Estimates for ideal, clean interfaces

Crystal & Functional & Remark & Work of separation [J/m²] \\
\hline
Pt2Te3(0001) on an YGa2(10-11) substrate & ML-r²SCAN+rVV10 & - & 0.95 \\
MgAu(111) on a hexagonal ZnS(0001)B substrate & ML-r²SCAN+rVV10 & this method failed a lab check: work of separation & 1.36 \\
Pnma Sr2Si(100) on P4/mbm RbAlF4(100) & ML-r²SCAN+rVV10 & - & 0.57 \\
MgPSe3(0001) on a Ge(111) substrate & ML-r²SCAN+rVV10 & - & 0.36 \\
CuGaS2(101) on a ZnSe(110) substrate & ML-r²SCAN+rVV10 & - & 0.64 \\
R-3m Ba2PCl(0001) on R-3m RbDyS2(0001) & ML-r²SCAN+rVV10 & - & 0.11 \\
Fm-3m Au(110) on I4/mmm ZrAl3(001) & ML-r²SCAN+rVV10 & - & 3.09 \\
K(110) on a Ba2ZrO4(110) substrate & ML-r²SCAN+rVV10 & this method failed a lab check: work of separation & 0.34 \\
VTc(111) on an YOF(01-12) substrate & ML-r²SCAN+rVV10 & this method failed a lab check: work of separation & 1.34 \\
I4/mmm MoSi2(001) on Cmcm V2B3(010) & ML-r²SCAN+rVV10 & - & 4.42 \\
NbAs(101) on a Ti3AlC(100) substrate & ML-r²SCAN+rVV10 & - & 2.99 \\
fcc Co(111) on a CoSn(0001) substrate & ML-r²SCAN+rVV10 & - & 3.86 \\
P4/mmm TiAl(001) on Fm-3m K2Se(111) & ML-r²SCAN+rVV10 & this method failed a lab check: work of separation & 0.32 \\
Imm2 Cu2SnTe3(010) on F-43m ScPdSb(100) & ML-r²SCAN+rVV10 & this method failed a lab check: work of separation & 1.06 \\
Fm-3m Ni(100) on Fm-3m Au(110) & ML-r²SCAN+rVV10 & - & 3.17 \\
Cmc21 Zn2PN3(100) on Pmc21 AlGaN2(100) [wurtzite (11-20)] & ML-r²SCAN+rVV10 & - & 4.06 \\
Mo2B(101) on a trigonal La2O3(01-11) substrate & ML-r²SCAN+rVV10 & this method failed a lab check: work of separation & 1.87 \\
Mo(110) on a Li(100) substrate & ML-r²SCAN+rVV10 & - & 2.02 \\
Pd3B(110) on a SnO2(100) substrate & ML-r²SCAN+rVV10 & this method failed a lab check: work of separation & 1.83 \\
Al(100) on a Ge(110) substrate & ML-r²SCAN+rVV10 & this method failed a lab check: work of separation & 1.83 \\
Na2S(110) on a HfSiO4(101) substrate & ML-r²SCAN+rVV10 & - & 1.34 \\
CoSn(0001) on an InSe(0001) (P63/mmc) substrate & ML-r²SCAN+rVV10 & this method failed a lab check: work of separation & 1.02 \\
Cs2TeBr6(100) on an YN(100) substrate & ML-r²SCAN+rVV10 & - & 0.17 \\
Tl(0001)/RuB2(210) interface & ML-r²SCAN+rVV10 & this method has passed no lab check, and failed one on pairs that react & 1.56 \\
Pm-3m YMg(110) on P63/mmc BaNiO3(10-10) & ML-r²SCAN+rVV10 & this method failed a lab check: work of separation & 3.8 \\
LaS(100) on a PtTe2(0001) substrate & ML-r²SCAN+rVV10 & - & 1.07 \\
Pm-3m TbMg(111) on Fm-3m Li2O(111) & ML-r²SCAN+rVV10 & this method failed a lab check: work of separation & 0.84 \\
P6/mmm HfB2(11-20) on C2/c Cu6Sn5(001) & ML-r²SCAN+rVV10 & - & 3.39 \\
Bi(0001) on a CaSnF6(01-12) substrate & ML-r²SCAN+rVV10 & this method failed a lab check: work of separation & 0.3 \\
Sm(0001) on a Nb6C5(110) substrate & ML-r²SCAN+rVV10 & - & 3.4 \\
TiRe(110) on a TiIr3(110) substrate & ML-r²SCAN+rVV10 & - & 5.8 \\
V3B4(112) on a 1T'-MoTe2(001) substrate & ML-r²SCAN+rVV10 & - & 0.95 \\